Surrogate-model predictions

cubic ZrRu(100)/cubic HgF₂(110) stack by surrogate r2SCAN+rVV10 (remark: this method failed a lab check: work of separation) → work of separation W_sep 5.7 J/m2
P-31m BaSb2O6(11-20) on Pm-3m CsBr(100) by surrogate r2SCAN+rVV10 → work of separation W_sep 0.6 J/m2
cubic ZrB₁₂(110)/hexagonal Ta₂AlC(0001) stack by surrogate r2SCAN+rVV10 → work of separation W_sep 5.3 J/m2
trigonal TiTe₂(0001)/cubic ZnS(100) stack by surrogate r2SCAN+rVV10 (remark: this method failed a lab check: work of separation) → work of separation W_sep 0.3 J/m2
CuAu(101) in contact with Al-terminated AlB₂(0001) by surrogate r2SCAN+rVV10 (remark: this method has passed no lab check, and failed one on pairs that react) → work of separation W_sep 2.9 J/m2
hexagonal ScTe(101̄3)/cubic CoAl(111) stack by surrogate r2SCAN+rVV10 → work of separation W_sep 3.5 J/m2
cubic CoSi₂(111)/cubic Cs₂TeBr₆(111) stack by surrogate r2SCAN+rVV10 (remark: this method failed a lab check: work of separation) → work of separation W_sep 0.4 J/m2
cubic LaPb₃(110)/monoclinic TiO(201̄) stack by surrogate r2SCAN+rVV10 → work of separation W_sep 1.3 J/m2
hexagonal MoP(101̄1)/cubic ZrCoBi(110) stack by surrogate r2SCAN+rVV10 (remark: this method failed a lab check: work of separation) → work of separation W_sep 2.9 J/m2
cubic AlP(100)/cubic GaAs(100) stack by surrogate r2SCAN+rVV10 → work of separation W_sep 2.3 J/m2
R-3m RbSmO2(0001) on R-3m KLuS2(0001) by surrogate r2SCAN+rVV10 → work of separation W_sep 0.7 J/m2
tetragonal TaP(101)/hexagonal Nb₃S₄(101̄0) stack by surrogate r2SCAN+rVV10 → work of separation W_sep 1.8 J/m2
cubic Ag(100)/orthorhombic GeAsSe(001) stack by surrogate r2SCAN+rVV10 (remark: this method failed a lab check: work of separation) → work of separation W_sep 0.7 J/m2
orthorhombic MoP₂(010)/tetragonal Ba₂HfS₄(001) stack by surrogate r2SCAN+rVV10 (remark: this method failed a lab check: work of separation) → work of separation W_sep 0.6 J/m2
hexagonal TiB₂(0001)/monoclinic CuAl(101̄) stack by surrogate r2SCAN+rVV10 → work of separation W_sep 4 J/m2
P4/mmm NbRu(110) on Fm-3m PbSe(100) by surrogate r2SCAN+rVV10 (remark: this method failed a lab check: work of separation) → work of separation W_sep 2.2 J/m2
Imm2 Cu2SnTe3(010) on F-43m BeS(110) by surrogate r2SCAN+rVV10 (remark: this method failed a lab check: work of separation) → work of separation W_sep 0.2 J/m2
W(111) [Im3̄m]/trigonal CaSb₂O₆(112̄0) stack by surrogate r2SCAN+rVV10 (remark: this method failed a lab check: work of separation) → work of separation W_sep 3.7 J/m2
hexagonal Os(101̄0)/tetragonal NbAs(001) stack by surrogate r2SCAN+rVV10 → work of separation W_sep 5.4 J/m2
W(110) in contact with MgB-terminated MgB₂(101̄4) by surrogate r2SCAN+rVV10 (remark: this method has passed no lab check, and failed one on pairs that react) → work of separation W_sep 3.4 J/m2
hexagonal AuSn(0001)/cubic PrHg(110) stack by surrogate r2SCAN+rVV10 → work of separation W_sep 2.2 J/m2
cubic Mo₃Si(100)/orthorhombic Zr₃AlN(021) stack by surrogate r2SCAN+rVV10 → work of separation W_sep 4 J/m2
hexagonal Ta₂GaC(0001)/hexagonal Ti₃Al(101̄0) stack by surrogate r2SCAN+rVV10 → work of separation W_sep 4.7 J/m2
W(100) [Pm3̄n]/cubic MgAu(100) stack by surrogate r2SCAN+rVV10 → work of separation W_sep 3.4 J/m2
cubic Pb(100)/orthorhombic K₂Se₃(010) stack by surrogate r2SCAN+rVV10 (remark: this method failed a lab check: work of separation) → work of separation W_sep 0.5 J/m2
Ni(111) in contact with SrO-terminated SrTiO₃(001) by surrogate r2SCAN+rVV10 (remark: this method failed a lab check: a work of adhesion's change between two substrates) → work of separation W_sep 1.1 J/m2
orthorhombic CdP₂(100)/tetragonal Ba₂CaWO₆(001) stack by surrogate r2SCAN+rVV10 → work of separation W_sep 0.7 J/m2
cubic Na(110)/tetragonal CoSn₂(100) stack by surrogate r2SCAN+rVV10 → work of separation W_sep 1.3 J/m2
Pm-3m AuZn(110) on P21/m HfSe3(10-1) by surrogate r2SCAN+rVV10 (remark: this method failed a lab check: work of separation) → work of separation W_sep 0.9 J/m2
cubic PdSb₂(100)/cubic RbCaF₃(110) stack by surrogate r2SCAN+rVV10 (remark: this method failed a lab check: work of separation) → work of separation W_sep 0.3 J/m2
cubic ErMg(100)/hexagonal Zr(101̄0) stack by surrogate r2SCAN+rVV10 → work of separation W_sep 2.5 J/m2
cubic TiC(100)/cubic HoMg(100) stack by surrogate r2SCAN+rVV10 → work of separation W_sep 2.4 J/m2